# Values estimated by a neural network for real and hypothetical materials (not calculations)

With ML-r2SCAN, we obtain for Ba2InGa (space group P4/mmm) a ρ(300 K) of 51 μΩ·cm. With ML-r2SCAN, we obtain for Mn3CN (space group R3c) a ρ(300 K) of 78 μΩ·cm. With ML-PBEsol + SOC, we obtain for ZrLa (space group #221) a ρ(300 K) of 51 μΩ·cm. With ML-r2SCAN, we obtain for Ta4TcC4 (space group P31) a ρ(300 K) of 82 μΩ·cm. Calculations on Zr$_{3}$Pd$_{4}$Ge$_{4}$ (space group #71) with ML-r2SCAN yield a ρ(300 K) of 67 μΩ·cm. With ML-r2SCAN, we obtain for Y$_{7}$Ru$_{2}$Bi$_{2}$ (space group #44) a ρ(300 K) of 194 μΩ·cm. With ML-r2SCAN, we obtain for LuSnSi (space group #189) a ρ(300 K) of 31.5 μΩ·cm. With ML-PBEsol, we obtain for Ti$_{4}$C$_{3}$Sb (space group #194) a ρ(300 K) of 22.0 μΩ·cm. Calculations on Ta$_{6}$OsPt (space group #200) with ML-r2SCAN yield a ρ(300 K) of 33.6 μΩ·cm. Calculations on PtAs2 (space group Pnnm) with ML-r2SCAN yield a ρ(300 K) of 22.9 μΩ·cm. With ML-PBEsol, we obtain for ScFe6Sn6 (space group P6/mmm) a ρ(300 K) of 107 μΩ·cm. Calculations on rhenium(IV) oxide (space group #14) with ML-r2SCAN yield a ρ(300 K) of 35.6 μΩ·cm. Calculations on CaLaCu$_{4}$ (space group #71) with ML-r2SCAN yield a ρ(300 K) of 24.0 μΩ·cm. With ML-r2SCAN, we obtain for Ca2PdIn2 (space group Immm) a ρ(300 K) of 25.5 μΩ·cm. Calculations on HgBiAs (space group #63) with ML-PBEsol yield a ρ(300 K) of 35.6 μΩ·cm. Calculations on Sr11Ca6TlZn (space group P63/mmc) with ML-PBEsol yield a ρ(300 K) of 68 μΩ·cm. Calculations on Ti$_{5}$In$_{4}$Ga$_{2}$Co$_{6}$ (space group #160) with ML-r2SCAN yield a ρ(300 K) of 158 μΩ·cm. Calculations on MnIrAs (space group #2) with ML-PBEsol yield a ρ(300 K) of 131 μΩ·cm. With ML-r2SCAN, we obtain for Ba$_{11}$CaIn$_{3}$Sn$_{9}$Rh$_{12}$ (space group #115) a ρ(300 K) of 102 μΩ·cm. With ML-r2SCAN, we obtain for ScPd$_{2}$Zn$_{2}$ (space group #164) a ρ(300 K) of 13.8 μΩ·cm. Calculations on Y2AgGe2 (space group C2/m) with ML-PBEsol + SOC yield a ρ(300 K) of 66 μΩ·cm. With ML-r2SCAN, we obtain for YCd$_{2}$ (space group #191) a ρ(300 K) of 26.5 μΩ·cm. Calculations on In$_{7}$MgO$_{12}$ (space group #148) with ML-r2SCAN yield a ρ(300 K) of 50 μΩ·cm. Calculations on Mn$_{2}$RhAu$_{6}$ (space group #12) with ML-PBEsol + SOC yield a ρ(300 K) of 15.1 μΩ·cm.